The ML-estimated lattice constant characteristic of LiNi0.3Al0.198La0.002Co0.5O2 [R-3m] is 3.127 Å.